Task: estimate the ML-r²SCAN shifted to the HSE06 gap result for CaTiO3 (C2221).
Answer: optical birefringence (λ → ∞) 0.0249

Q: What does ML-r²SCAN shifted to the HSE06 gap give for YBi17Sc6O36 (P1)?
A: The optical birefringence (λ → ∞) is 0.031.

Q: What does ML-r²SCAN shifted to the HSE06 gap give for BeS (beryllium sulphide) (P42/mnm)?
A: The optical birefringence (λ → ∞) is 0.0200.

Q: What does ML-r²SCAN+rVV10 shifted to the HSE06 gap give for ordered Mg0.25Hg0.5Zn0.25Se (I-4)?
A: The optical birefringence (λ → ∞) is 0.0167.

Task: estimate the ML-r²SCAN shifted to the HSE06 gap result for BaHfSi3O9 (P-6c2).
Answer: optical birefringence (λ → ∞) 0.0103

Task: estimate the ML-r²SCAN+rVV10 shifted to the HSE06 gap result for H12CS4N3 (P21/c).
Answer: optical birefringence (λ → ∞) 0.189

Q: What does ML-r²SCAN+rVV10 shifted to the HSE06 gap give for C15H13F3O4 (P21)?
A: The optical birefringence (λ → ∞) is 0.156.

Task: estimate the ML-r²SCAN shifted to the HSE06 gap+SOC result for ordered BeSi0.5Ge1.5As3 (P1).
Answer: optical birefringence (λ → ∞) 0.074

Q: What does ML-r²SCAN+U+rVV10 shifted to the HSE06 gap give for Fe2MnO6 (P-1)?
A: The optical birefringence (λ → ∞) is 0.51.

Q: What does ML-r²SCAN shifted to the HSE06 gap give for BiTiO3Cl (C2/m)?
A: The optical birefringence (λ → ∞) is 0.104.

Q: What does ML-r²SCAN+rVV10 shifted to the HSE06 gap give for Li4Sc3YS8 (R-3m)?
A: The optical birefringence (λ → ∞) is 0.149.

Q: What does ML-r²SCAN+rVV10 shifted to the HSE06 gap give for ordered Ba1.5Sr1.5BiN (P63/mmc)?
A: The optical birefringence (λ → ∞) is 0.043.

Task: estimate the ML-r²SCAN+U+rVV10 shifted to the HSE06 gap result for RbFeInBr6 (C2).
Answer: optical birefringence (λ → ∞) 0.031

Q: What does ML-r²SCAN shifted to the HSE06 gap give for Bi2MgCeO6 (P21/c)?
A: The optical birefringence (λ → ∞) is 0.080.

Q: What does ML-r²SCAN+rVV10 shifted to the HSE06 gap give for C12H12Cl4N2O4 (C2/c)?
A: The optical birefringence (λ → ∞) is 0.241.

Task: estimate the ML-r²SCAN shifted to the HSE06 gap result for Cr2Ga5AsS9 (C2/m).
Answer: optical birefringence (λ → ∞) 0.154